At the ML-DFT (r2SCAN) level, Nb$_9$TaTi$_6$In$_6$Li$_8$O$_{50}$ (P1) shows an electronic permittivity of 5.02. At the ML-DFT (r2SCAN) level, Ta$_4$Ge (P4/nbm) shows a predicted band gap of 0.00 eV. At the ML-DFT (r2SCAN) level, Ca$_3$Al$_3$In$_3$Te$_2$Au$_4$ (P4) shows a shear modulus of 26.2 GPa. At the ML-DFT (r2SCAN) level, Ru with Ga in solid solution (600 K) shows a free energy of segregation to grain boundaries of -0.53 eV. According to ML-DFT (r2SCAN), crystalline Zr3MoC4 on amorphous HfO2 (remark: a learned potential made the glass; this method failed a lab check) has an effective work function of 4.15 eV. According to ML-r2SCAN+rVV10, CsKICl (P4/nmm) has a mean electron effective mass of 0.40 m_e. According to ML-r2SCAN+rVV10, melt-quenched amorphous Ba$_{0.52}$Al$_{0.48}$O$_x$ (remark: a learned potential made the glass) has a density of 4.51 g/cm³. At the ML-r2SCAN+rVV10 level, Al$_5$C$_3$N(0001) (P6$_3$/mmc) with a GaP(110) (F$\bar{4}$3m) overlayer (remark: this method failed a lab check) shows a work of separation of 0.47 J/m². At the ML-r2SCAN+rVV10 level, melt-quenched amorphous Se$_{0.35}$Te$_{0.32}$In$_{0.23}$Ge$_{0.1}$ (remark: a learned potential made the glass) shows a Young's modulus of 25.1 GPa. According to ML-r2SCAN, quasi-harmonic to first order, GdY7Nb14Cd2Sn7 (Fdd2) has a mean linear thermal expansion at 300 K by r2SCAN of 8.8 10⁻⁶/K. According to ML-DFT (r2SCAN), the interface between crystalline AlW and a-ZrO$_2$, interfacial oxygen 7 nm⁻² (remark: a learned potential made the glass; this method failed a lab check) has an effective work function of 3.81 eV. At the ML-DFT (r2SCAN) level, the La$_2$Sn$_5$/InP(001) interface shows an interface energy of -0.07 J/m². At the ML-DFT (r2SCAN) level, NaSc(SeO3)2 (Pnma) (remark: without LO-TO splitting) shows a highest zone-center phonon frequency of 895 cm-1. At the ML-DFT (r2SCAN) level, Al with Ca in solid solution (800 K) shows a free energy of segregation to grain boundaries of -1.06 eV. At the ML-DFT (r2SCAN) level, the Ni$_3$B/BAs(001) interface shows an interface energy of 1.22 J/m². According to ML-r2SCAN+rVV10, C$_6$H$_6$CuN$_5$ (P$\bar{1}$) has a formation energy of 0.09 eV/atom.